Rough figures, taken from calculations and perturbed at random.

Approximate r²SCAN puts the segregation energy per defect for the S-decorated Mo Σ5(310) grain boundary (one S in void 1, one substituting for Mo at the compressed site) at -2.45 eV.
The approximate dielectric-dependent hybrid + spin-orbit coupling value of the hole barrier from the first layer into the second for BaTiO3/YInO3 on PrScO3(001) is about 0.1 eV.
For the complex formed by strontium replacing hafnium and magnesium replacing hafnium (Sr_Hf–Mg_Hf) in HZO (Pc, #7, alloy with ordered site occupancy) (remark: the host may rearrange around Mg_Hf(0)), approximate HSE06 gives the binding energy (positive if they attract) (Mg_Hf(0) + Sr_Hf(0) → Mg_Hf–Sr_Hf(0)) as 1.02 eV.
As for a missing magnesium atom (v_Mg) in B1 magnesium oxide, the transition level below conduction band (+1/0) with approximate HSE06 comes out at 6.30 eV.
Result for the complex formed by scandium replacing hafnium and nitrogen replacing oxygen (Sc_Hf–N_O) in ferroelectric orthorhombic hafnia, approximate HSE06 level, binding energy (positive if they attract) (between neutral defects): about 1.15 eV.
For Li migration by the interstitial mechanism in SnO2 (P42/mnm, rutile, charge +1), the upper bound on the migration barrier (in all three dimensions) at the approximate r²SCAN level of theory is 1.58 eV.
Applied to a-Ti0.33Si0.67/Si interface model 2 with Ga_Si in plane 2 (site 1, 4 Si in the first shell), approximate r²SCAN (VASP, relaxed) gives the segregation energy from the bulk as about -0.3 eV.
